Estimated by a model fitted to DFT

We ran estimated r2SCAN+rVV10 on Pm-3m MgAu(100) on Pm-3n Nb3Ge(100) and found that its work of separation is 3 J/m².

When P63/mmc Zr2InN(0001) on P63/mmc TiSe(10-10) is calculated with estimated r2SCAN+rVV10, the work of separation is 2.5 J/m².

When Y (0001) in contact with SrVO₃ (110) is calculated with estimated r2SCAN+rVV10 (remark: this method has passed no lab check, and failed one on pairs that react), the work of separation is 2.7 J/m².

When Pm-3m ScF3(110) on R-3m Sr2NBr(10-14) is calculated with estimated r2SCAN+rVV10, the work of separation is 0.6 J/m².

We ran estimated r2SCAN+rVV10 on cubic BaSe (100) on anti-Ruddlesden-Popper Ca₄P₂O (001) and found that its work of separation is 1.1 J/m².

We ran estimated r2SCAN+rVV10 on Fm-3m Fe3Si(100) on Fm-3m NaCl(110) (remark: this method failed a lab check: work of separation) and found that its work of separation is 0.6 J/m².

When P6/mmm TiB2(10-11) on Fm-3m SrCl2(110) is calculated with estimated r2SCAN+rVV10 (remark: this method failed a lab check: work of separation), the work of separation is 0.6 J/m².

We ran estimated r2SCAN+rVV10 on tetragonal NbAs (001) on NaTl-type LiGa (100) and found that its work of separation is 2.8 J/m².

When Zr (0001) in contact with MoO₂ (100) is calculated with estimated r2SCAN+rVV10 (remark: this method has passed no lab check, and failed one on pairs that react), the work of separation is 3.7 J/m².

We ran estimated r2SCAN+rVV10 on hexagonal Dy (0001) on hexagonal YGa₂ (0001) and found that its work of separation is 2.7 J/m².

When orthorhombic Pt₂Ge₃ (201) on tetragonal FeF₂ (110) is calculated with estimated r2SCAN+rVV10 (remark: this method failed a lab check: work of separation), the work of separation is 1 J/m².

When cubic NbO (110) on cubic BaSnO₃ (100) is calculated with estimated r2SCAN+rVV10 (remark: this method failed a lab check: work of separation), the work of separation is 2.2 J/m².

We ran estimated r2SCAN+rVV10 on Fm-3m Co2MnGe(110) on P21/c La2Si2O7(011) (remark: this method failed a lab check: work of separation) and found that its work of separation is 0.9 J/m².

When tetragonal PdHg (101) on fcc Co (110) is calculated with estimated r2SCAN+rVV10, the work of separation is 2.7 J/m².

We ran estimated r2SCAN+rVV10 on L12 ThRh₃ (111) on hexagonal GaN (112̄0) (remark: this method failed a lab check: work of separation) and found that its work of separation is 2.5 J/m².

We ran estimated r2SCAN+rVV10 on Pm-3m BaSnO3(100) on Pm-3m BaZrO3(100) and found that its work of separation is 3.1 J/m².